# Properties predicted by machine learning for known or invented materials

When C$_{10}$H$_7$NO$_2$ (P-1) is calculated with ML-r²SCAN+rVV10, the hole effective mass m$_h$* is 6.6 m_0.
When YIrB4 (Cmmm) is calculated with ML-DFT (r2SCAN), the average linear thermal expansion coefficient at 300 K is 6.1 10⁻⁶/K.
When the Mn-Zr-Pt compound MnZr$_2$Pt$_4$ (Fd-3m) is calculated with ML-DFT (r2SCAN), the elastic shear modulus is 58 GPa.
When SrBeZr$_2$N$_4$ (strontium beryllium zirconium nitride) (Cmcm) is calculated with ML-hybrid DFT (HSE06), the estimated band gap is 1.54 eV.
We ran ML-r²SCAN+rVV10 on Si$_3$Ge (110) [diamond structure (100)] on top of K$_2$PdCl$_4$ (001) (remark: this method failed a lab check) and found that its ideal work of separation is 0.37 J/m^2.
When LiCl (001) (rock salt structure) covered by Cu$_3$Au (111) is calculated with ML-r²SCAN+rVV10 with HSE06 band edges, the Schottky barrier height for electrons is 4.24 eV.
When P42/nmc ZrO2(001) on F-43m BP(100) is calculated with ML-r²SCAN+rVV10 with HSE06 band edges, the valence-band offset (ZrO$_2$ minus BP) is -4.04 eV.
When amorphous silver-antimony-tellurium-selenium (8 at.% Ag, 40 at.% Sb, 15 at.% Te and 37 at.% Se) is calculated with ML-r²SCAN with HSE06's shift (remark: a learned potential made the glass; this method failed a lab check), the estimated optical band gap (Tauc) is 0.87 eV.